1. SrYAgO3 in I-4m2: ML-DFT (r2SCAN) ionic dielectric constant 11.2
2. MnSnGe2F12 in R3: ML-r2SCAN and HSE06 ionic dielectric constant 8.2
3. Tl2ZrSe3 in Pnna, No. 52: ML-r2SCAN and r2SCAN+rVV10 ionic dielectric constant 23.9
4. Sr2SiSe4 in Ama2: ML-r2SCAN and r2SCAN+rVV10 ionic dielectric constant 5.7
5. RbNiPO4 in P-1: ML-r2SCAN+U and HSE06 ionic dielectric constant 3.41
6. K4Ca2Sn5O10 in P-1, No. 2: ML-DFT (r2SCAN) ionic dielectric constant 6.6
7. Li2SrGeTe4 in I-42m, No. 121: ML-r2SCAN and r2SCAN+rVV10 ionic dielectric constant 4.9
8. Cs2ZrMo3O12 in C2/c: ML-DFT (r2SCAN) ionic dielectric constant 6.8
9. Mn3Nb8S4O11 in P-1: ML-r2SCAN+U and HSE06 ionic dielectric constant 9.9
10. Ca2As2O7 in Imma: ML-DFT (r2SCAN) ionic dielectric constant 16.0
11. BaAl2Ge2O8 in R3m, No. 160: ML-DFT (r2SCAN) ionic dielectric constant 4.9
12. triclinic La2W2O9: ML-r2SCAN and HSE06 ionic dielectric constant 19.8
13. PdSeO3 in P2_1/m, No. 11: ML-r2SCAN and r2SCAN+rVV10 ionic dielectric constant 1.87
14. Ag2TeSeO2 in Cc: ML-r2SCAN and r2SCAN+rVV10 ionic dielectric constant 7.2
15. NdTeF in P4/nmm, No. 129: ML-DFT (r2SCAN) ionic dielectric constant 10.4
16. CdGa2Se4 in I-4, No. 82: ML-r2SCAN and r2SCAN+rVV10 ionic dielectric constant 3.19
17. K2BeF4 in Pnma, No. 62: ML-DFT (r2SCAN) ionic dielectric constant 4.44
18. NbGaCoPO8 in Pmm2, No. 25: ML-DFT (r2SCAN) ionic dielectric constant 10.9
19. Sr6ScCr(AuO3)6 in R-3: ML-r2SCAN+U and HSE06 ionic dielectric constant 8.2
20. BaSrMgSe3 in Pbcn, No. 60: ML-r2SCAN and r2SCAN+rVV10 ionic dielectric constant 6.5
21. Sr3Ga2O6 in P21/c: ML-DFT (r2SCAN) ionic dielectric constant 8.9
22. KH in Fm-3m: ML-r2SCAN and r2SCAN+rVV10 ionic dielectric constant 3.89
23. LiDyS2 in P2_1/c, No. 14: ML-DFT (r2SCAN) ionic dielectric constant 9.6
24. Cs2PtH6 in Fm-3m, No. 225: ML-DFT (r2SCAN) ionic dielectric constant 2.71
25. Y2Al2In4As2O15 in P21: ML-DFT (r2SCAN) ionic dielectric constant 10.1
26. CsCN in Pmmn, No. 59: ML-DFT (r2SCAN) ionic dielectric constant 3.09
27. KMnAlO4 in P2/m, No. 10: ML-r2SCAN+U and HSE06 ionic dielectric constant 5.5
28. Sr2NBr in R-3m: ML-DFT (r2SCAN) ionic dielectric constant 9.4
29. CuZn2InS4 in I-42m: ML-DFT (r2SCAN) ionic dielectric constant 2.93
30. Sm2O3 in Pm: ML-DFT (r2SCAN) ionic dielectric constant 16.7
31. AlVO4 in P3_121, No. 152: ML-DFT (r2SCAN) ionic dielectric constant 2.47